Surrogate-model predictions for known or invented materials

Compound, Space group, System, Method, Remark, Formation energy with Fermi level in mid gap [eV]
orthorhombic Y2HfS5, "Pnma, No. 62", "sulfur vacancy (VS), in the growth that favours it most", ML-r2SCAN+rVV10 with HSE06 band edges, further charges may be stable, 0.2
tetragonal ordered In0.5Al0.5P, "I-42d, No. 122", "phosphorus vacancy (VP), in the growth that favours it most", ML-r2SCAN with HSE06 band edges, further charges may be stable, 2.6